Neural-network predictions for materials that may not exist

[an ML model of a learned potential] aluminum silicon tantalum oxide glass (Al0.61Si0.27Ta0.12O1.755): volumetric mass density = 3.39 g/cc
[an ML model of a learned potential] Se-As-Sb glass (39 at.% As and 10 at.% Sb, balance Se): volumetric mass density = 4.48 g/cc
[an ML model of a learned potential] Te-Se-Ge-Si glass (29 at.% Se, 27 at.% Ge and 10 at.% Si, balance Te): volumetric mass density = 4.51 g/cc
[an ML model of a learned potential] amorphous Sb73Sc27 oxide: volumetric mass density = 4.31 g/cc
[an ML model of a learned potential] Ge-Se-Te glass (28 at.% Se and 23 at.% Te, balance Ge): volumetric mass density = 4.99 g/cc
[an ML model of a learned potential] La20.9Si16.6Sr1.2O52.8N8.6 glass: volumetric mass density = 4.94 g/cc
[an ML model of a learned potential] Si-La-Ti-O glass (cation ratio Si:La:Ti = 77:15:8): volumetric mass density = 2.85 g/cc
[an ML model of a learned potential] S-Ge-Se-Si glass (28 at.% Ge, 22 at.% Se and 16 at.% Si, balance S): volumetric mass density = 3.14 g/cc
[an ML model of a learned potential] magnesium silicon lanthanum aluminum oxide glass (Mg0.35Si0.32La0.19Al0.14O1.485): volumetric mass density = 3.62 g/cc
[an ML model of a learned potential] silicon strontium aluminum titanium oxide glass (Si0.71Sr0.19Al0.07Ti0.03O1.775): volumetric mass density = 2.71 g/cc
[an ML model of a learned potential] Si23.3Al16.2O40N20.6 glass: volumetric mass density = 2.75 g/cc
[an ML model of a learned potential] germanium scandium oxide glass (Ge0.65Sc0.35O1.825): volumetric mass density = 3.67 g/cc